Machine-learning estimates, not calculations

We ran surrogate r2SCAN+rVV10 on Pnnm PtGe2 (010)/F-43m CdTe (110) (remark: this method failed a lab check: work of separation) and found that its ideal work of separation (W_sep) is 0.68 J/m^2.

When Fm-3m LaS (100)/Pm-3m Cu3Au (100) is calculated with surrogate r2SCAN+rVV10, the ideal work of separation (W_sep) is 1.76 J/m^2.

We ran surrogate r2SCAN+rVV10 on I4/m Ba2CaWO6 (110)/Pm-3m CsCl (100) and found that its ideal work of separation (W_sep) is 0.49 J/m^2.

We ran surrogate r2SCAN+rVV10 on P4/mbm V3B2 (110)/I4_1/amd MoB (001) and found that its ideal work of separation (W_sep) is 6 J/m^2.

We ran surrogate r2SCAN+rVV10 on Fm-3m TbTe(100) on Immm V3B4(001) and found that its ideal work of separation (W_sep) is 2.34 J/m^2.

When Pm-3m TaIr3 (111)/P-3m1 PtSe2 (0001) is calculated with surrogate r2SCAN+rVV10, the ideal work of separation (W_sep) is 1.91 J/m^2.

We ran surrogate r2SCAN+rVV10 on P6_3/mmc Ti2GaN (0001)/Fm-3m GdSb (100) and found that its ideal work of separation (W_sep) is 2.81 J/m^2.

We ran surrogate r2SCAN+rVV10 on Pm-3m PrHg (110)/R-3c PrAlO3 (11-20) (remark: this method failed a lab check: work of separation) and found that its ideal work of separation (W_sep) is 1.83 J/m^2.

When Fd-3m PrMg2 (110)/Im-3m Li (110) is calculated with surrogate r2SCAN+rVV10, the ideal work of separation (W_sep) is 1.33 J/m^2.

When I4/mcm Hf2Ge(211) on P63/mmc Cd(0001) is calculated with surrogate r2SCAN+rVV10, the ideal work of separation (W_sep) is 1.92 J/m^2.

We ran surrogate r2SCAN+rVV10 on Fd-3m LaNi2 (100)/P-3m1 CaZn2As2 (0001) (remark: this method failed a lab check: work of separation) and found that its ideal work of separation (W_sep) is 2.03 J/m^2.

When P6/mmm ScB2 (0001)/P6_3/mmc Ti2GaC (0001) is calculated with surrogate r2SCAN+rVV10, the ideal work of separation (W_sep) is 8.99 J/m^2.

We ran surrogate r2SCAN+rVV10 on Fd-3m HfMo2 (100)/Pnma Sr2Sn (001) (remark: this method failed a lab check: work of separation) and found that its ideal work of separation (W_sep) is 1.99 J/m^2.

When Fm-3m Ca (111)/P6_3/mmc Hf2S (0001) is calculated with surrogate r2SCAN+rVV10, the ideal work of separation (W_sep) is 2.55 J/m^2.

When P4/nmm BaHfN2 (001)/P-4m2 InGaP2 (100) [zincblende (110)] is calculated with surrogate r2SCAN+rVV10, the ideal work of separation (W_sep) is 0.61 J/m^2.

We ran surrogate r2SCAN+rVV10 on Pm-3m LaMg (100)/R3m BaTiO3 (11-20) (remark: this method failed a lab check: work of separation) and found that its ideal work of separation (W_sep) is 1.84 J/m^2.